ML estimates for real and hypothetical materials (not simulated directly):

Calculations on monolayer GaS on Rh(100) with ML-r2SCAN+rVV10 yield an ideal work of separation (unrelaxed) of 1.46 J/m².
Calculations on ZrSe3 monolayer/NbS2 with ML-r2SCAN+rVV10 yield an ideal work of separation (unrelaxed) of 0.33 J/m².
With ML-r2SCAN+rVV10, we obtain for phosphorene monolayer/Cr (110) an ideal work of separation (unrelaxed) of 5.05 J/m².
Calculations on GaTe monolayer/HfSiS with ML-r2SCAN+rVV10 yield an ideal work of separation (unrelaxed) of 0.29 J/m².
With ML-r2SCAN+rVV10, we obtain for Bi2Te3 monolayer/Ni (100) an ideal work of separation (unrelaxed) of 2.80 J/m².
Calculations on ZrNCl monolayer/TiN (110) with ML-r2SCAN+rVV10 yield an ideal work of separation (unrelaxed) of 1.18 J/m².
Calculations on MoSi2N4 monolayer/ZrSiS with ML-r2SCAN+rVV10 yield an ideal work of separation (unrelaxed) of 0.32 J/m².
Calculations on monolayer ZrNCl on Sn(101) with ML-r2SCAN+rVV10 yield an ideal work of separation (unrelaxed) of 0.26 J/m².
Calculations on monolayer PbI2 on 1T-TaSe2 with ML-r2SCAN+rVV10 yield an ideal work of separation (unrelaxed) of 0.21 J/m².
With ML-r2SCAN+rVV10, we obtain for PtTe2 monolayer/Mo (111) an ideal work of separation (unrelaxed) of 2.62 J/m².
With ML-r2SCAN+rVV10, we obtain for BiOCl monolayer/Sn (100) an ideal work of separation (unrelaxed) of 0.27 J/m².
Calculations on monolayer MoSSe (Se side down) on ZrSiTe with ML-r2SCAN+rVV10 yield an ideal work of separation (unrelaxed) of 0.29 J/m².
Calculations on phosphorene monolayer/HfN (100) with ML-r2SCAN+rVV10 yield an ideal work of separation (unrelaxed) of 1.82 J/m².
With ML-r2SCAN+rVV10, we obtain for GaTe monolayer/NiAl (110) an ideal work of separation (unrelaxed) of 0.54 J/m².
With ML-r2SCAN+rVV10, we obtain for SnS monolayer/ZrTe2 an ideal work of separation (unrelaxed) of 0.31 J/m².
Calculations on SnSe monolayer/Au (100) with ML-r2SCAN+rVV10 yield an ideal work of separation (unrelaxed) of 1.02 J/m².